Surrogate-model predictions

With ML-HSE06, we obtain for interstitial carbon beside a V_Zn vacancy in zinc-blende ZnSe [F-43m] a stabilization energy of the pair in v_Zn(-1) + C_i(+1) → v_Zn–C_i(0) of 2.8 eV. With surrogate HSE06, we obtain for B at a site normally held by In and O on the P sublattice on neighbouring sites in cubic InP [F-43m] a binding energy of the neutral pair of 0.36 eV. Calculations on La on Ga's site next to a vacancy of Ga in In0.5Ga0.5As, with In and Ga in alternate (001) planes (the real alloy is mostly random) with ML-HSE06 yield an equilibrium binding energy at the conduction band's bottom of 0.34 eV. Calculations on the 1NN complex of the Al-on-Y substitution with the Li_i defect in cubic Y2O3 [Ia-3] with ML-HSE06 yield a fixed-charge binding energy (q = -1) of 0.79 eV.